Read every value below as a machine-learned estimate of what the stated method would give, not as a calculation or measurement. Some random noise has been added.

According to ML-DFT-HSE06, the binding energy (positive if they attract) (between neutral defects) for Pt on Si's site next to Re on Si's site in diamond cubic Si (Fd-3m) equals 0.1 eV.
ML-DFT-HSE06 | the ruthenium–tellurium complex (RuSn–TeO) in rutile stannic oxide (P4<sub>2</sub>/mnm) | pairing energy (positive means attraction) for neutral pair from neutral constituents | 1.5 eV
In ML-r²SCAN+rVV10, the interfacial work of separation (both surfaces relaxed, impurity retained by the one that binds it more strongly) associated with the Sb(0001)/MgTiO$_{3}$(10-14) stack with 2.7 atoms of N per square nanometre between the layers (remark: this method failed a lab check: a work of adhesion's change between two substrates) is 0.5 J m-2.
ML-DFT-HSE06 predicts the total vacancy-dopant binding energy for the dopant-decorated vacancy S2GaV in diamond cubic Si (Fd-3m) (remark: all defects neutral) to be 6.8 eV.
ML-DFT-r2SCAN predicts the film-substrate work of separation (including relaxation, with the impurity remaining on the surface where it is more stable) for ScPO$_{4}$(100) covered first with F at a dose of 2.6e14 cm^-2 and then with In(101) (remark: not checked against measurements) to be 0.5 J m-2.
The ML-DFT-HSE06 data give the pair binding energy for neutral defects (energy released on pairing) for the H_i–P_Zn complex in zinc-blende SeZn as about 2.74 eV.
This section concerns the Ag(111)/HfSi(111) stack with 1.2e15 atoms/cm² of Cl between the layers (remark: this method has passed no lab check, and failed one on pairs that react), whose work of separation after relaxation in ML-r²SCAN+rVV10 is 0.5 J m-2.
Within the ML-DFT-HSE06 approximation, the binding energy (positive if they attract) (between neutral defects) for the Sb-Ta pair (Sb_O–Ta_i) in anatase (titanium dioxide) takes the value 1.5 eV.
[ML-DFT-r2SCAN] The dopant segregation energy (positive if the dopant prefers the semiconductor interior to every interface site) for an interface between Tl (hcp) and Si(001) containing an interstitial B atom (remark: an idealized interface) is about -3.13 eV.
When the CuPd(110)/YVO$_{4}$(100) interface after the addition of an amount of S equivalent to 0.71 ML (remark: not checked against measurements) is treated with ML-DFT-r2SCAN, the relaxed adhesion energy (work per area to split the interface, minimized over which surface keeps the impurity) is 0.22 J m-2.
Property: interstitial binding energy (relative to the existing neutral cluster and a distant neutral interstitial, positive if bound); system: interstitial Ag held at a vacancy with two Ga on neighbouring lattice sites in diamond cubic Si (Fd-3m); ML-DFT-HSE06 value: 3.75 eV.
At the ML-DFT-HSE06 level, the complex binding energy (positive = bound) for neutral defects for Bi on Ge's site next to interstitial Sc in rutile GeO2 (P42/mnm) is 0.6 eV.
The ML-r²SCAN+rVV10 prediction for the interfacial work of separation of the V(110)/PbF$_{2}$(111) junction incorporating 7.8e14 atoms/cm² of F (remark: this method failed a lab check: a work of adhesion's change between two substrates) is about 1.4 J m-2.
The pair binding energy (neutral pair from neutral constituents, positive if bound) obtained with ML-DFT-HSE06 for the Zr-N pair (Zr_{Si}–N_{Ge}) in zinc-blende Si0.5Ge0.5 (ordered alloy) is 2.5 eV.
